Estimates from a network trained on simulations for real and hypothetical materials (not first-principles results).

Cu2 V1 Zn1 (space group No. 51)
functional: ML-DFT-r2SCAN
largest principal value of ωp: 5.0 eV

Y3Mg3In8Ge2Au22 (space group P-6m2)
functional: ML-DFT-r2SCAN
largest principal value of ωp: 5.0 eV

Ga1 Li2 (space group No. 63)
functional: ML-DFT-r2SCAN
largest principal value of ωp: 6.4 eV

Hf3 Ru24 V20 Zr1 (space group No. 47)
functional: ML-DFT-r2SCAN
largest principal value of ωp: 4.3 eV

La6Hf5Fe6Cu5Sn8 (space group Cmmm)
functional: ML-DFT-r2SCAN
largest principal value of ωp: 2.4 eV

Ni9 Rh1 V2 (space group No. 123)
functional: ML-DFT-r2SCAN
largest principal value of ωp: 2.9 eV

Ca5 Ir4 Sr4 (space group No. 87)
functional: ML-DFT-r2SCAN
largest principal value of ωp: 2.3 eV

Al4 Cu6 Ga1 Si1 Ti2 (space group No. 123)
functional: ML-DFT-r2SCAN
largest principal value of ωp: 4.4 eV

Ge3 Pd4 Sb1 Sr2 (space group No. 115)
functional: ML-DFT-r2SCAN
largest principal value of ωp: 5.3 eV

Ge3 La1 Rh6 Si1 (space group No. 187)
functional: ML-DFT-r2SCAN
largest principal value of ωp: 3.4 eV

LiSr2HgSnBi (space group P3m1)
functional: ML-DFT-r2SCAN
largest principal value of ωp: 0.6 eV

Sc4Ga2Cd5 (space group P2/m)
functional: ML-DFT-r2SCAN
largest principal value of ωp: 4.4 eV

Co5 Cr5 Ge6 Si4 (space group No. 81)
functional: ML-DFT-r2SCAN
largest principal value of ωp: 1.8 eV

Ac3 Ir1 Pd1 (space group No. 2)
functional: ML-DFT-r2SCAN
largest principal value of ωp: 2.8 eV

ordered Hf2Cd0.5Zn0.5 (space group No. 65)
functional: ML-DFT-r2SCAN
largest principal value of ωp: 3.8 eV

Pd8 Sb2 Zn1 (space group No. 71)
functional: ML-DFT-r2SCAN
largest principal value of ωp: 5.0 eV

Bi4 Pb3 Se2 Te1 Ti2 (space group No. 146)
functional: ML-r2SCAN+rVV10
largest principal value of ωp: 2.0 eV

Ga6 Hf6 S19 Sb2 Ta3 (space group No. 155)
functional: ML-r2SCAN+rVV10
largest principal value of ωp: 2.2 eV

Ho6 Pt1 Sb2 (space group No. 189)
functional: ML-DFT-r2SCAN
largest principal value of ωp: 3.3 eV

IrRh3Ga4 (space group P4/mmm)
functional: ML-DFT-r2SCAN
largest principal value of ωp: 4.9 eV

O1 P5 Zr6 (space group No. 12)
functional: ML-DFT-r2SCAN
largest principal value of ωp: 4.0 eV

Pt3 Si4 Sn2 Ta1 Y2 (space group No. 63)
functional: ML-DFT-r2SCAN
largest principal value of ωp: 4.0 eV

Cr1 Fe1 Ni7 Ta3 (space group No. 123)
functional: ML-DFT-r2SCAN
largest principal value of ωp: 3.4 eV

Mg1 Ra3 Sc3 Se8 (space group No. 166)
functional: ML-r2SCAN+rVV10
largest principal value of ωp: 2.0 eV

Pt3SnGe2 (space group P4/mmm)
functional: ML-DFT-r2SCAN
largest principal value of ωp: 6.4 eV

AuSbSe2 (space group Cm)
functional: ML-r2SCAN+rVV10
largest principal value of ωp: 2.2 eV

Ga2 Hf3 Ir2 Pt1 Zn1 (space group No. 38)
functional: ML-DFT-r2SCAN
largest principal value of ωp: 4.6 eV

Au3 La3 Pd2 (space group No. 63)
functional: ML-DFT-r2SCAN
largest principal value of ωp: 3.0 eV

In1 Pt2 Sc1 Sr1 (space group No. 119)
functional: ML-DFT-r2SCAN
largest principal value of ωp: 4.2 eV

ordered ZrIn0.2Al0.8 (space group No. 123)
functional: ML-DFT-r2SCAN
largest principal value of ωp: 5.4 eV

La6PtGe2 (space group P-62m)
functional: ML-DFT-r2SCAN
largest principal value of ωp: 2.1 eV

Pd3 Rh6 Ru2 Y4 Zn1 (space group No. 115)
functional: ML-DFT-r2SCAN
largest principal value of ωp: 4.2 eV